Estimates, from a fitted model

# ML-estimated static dielectric constant; ML-estimated thermal conductivity [W/m·K]; ML-estimated fundamental band gap [eV]; ML-estimated bulk modulus [GPa]
S2FeSnO6 | 8.5, 2.9, 2.70, 47.0
La0.12Ba0.88TiO3 | 216, 2.6, 3.35, 122
Ba4AgClO4 | 15.9, 1.1, 3.32, 53
Hf3GeO8 | 18.9, 4.0, 5.67, 235
LaNb2.3Ta0.7O9 | 64, 1.6, 3.39, 144
Eu4Hf3O12 | 21.1, 4.2, 3.60, 170
Ba3NiP2O9 | 11.0, 2.8, 4.51, 89
As2Os0.92Ru0.08 | 28.1, 12, 0.85, 172
Gd2NiW3O13 | 15.6, 2.5, 3.43, 128
Ba1.8Sr0.2NbInLa0.036O6.05 | 30.5, 2.8, 3.64, 146
Ba2Ca3Gd2Nb6O23 | 35.6, 1.1, 3.95, 125
CsKTiO3 [Cmcm] | 11.9, 1.4, 4.11, 53
PrCa4Te10B3 [Cm] | 13.4, 0.75, 1.31, 29.3
RbMg(AlO2)3 | 8.0, 3.0, 6.76, 95
SrIr2O5 | 14.6, 5.7, 0.29, 145
Ag1.95Li0.05CO3 [P21/m] | 12.8, 1.1, 2.78, 61
Sr2LuNbO6 | 28.0, 2.6, 3.91, 147
CaMgB2Se5 | 9.5, 1.8, 2.68, 34.8
Zn3GeO5 | 7.8, 8, 4.21, 122
Ba6Dy2Zn3Ge6O24 | 10.2, 1.9, 4.81, 91
BaAs | 13.4, 1.4, 0.71, 35.8
Ca4DyCl3O10 | 8.2, 1.5, 5.68, 57
ZnAlSiO4(OH) [P21/c] | 7.5, 4.1, 6.45, 124
La2MoSe2O10 | 14.6, 1.5, 3.61, 69
Ti0.25Ce0.25Ge0.25Sn0.25Se0.2O1.8 | 20.7, 2.2, 1.98, 103
BNbS4 | 10.2, 4.7, 2.01, 37.1
Cd2Cl2O | 9.2, 2.1, 3.54, 41.4
Sc0.84Y0.16PO4 | 9.7, 7.6, 6.87, 145
Al2(CN2)3 | 7.3, 9, 4.70, 84
Ca2Bi2Se5 | 56, 1.0, 0.82, 44.9
KSr4Er2B3O12 | 11.8, 1.5, 5.69, 87
Ca2Si2HgTe7 | 15.9, 0.55, 1.23, 30.4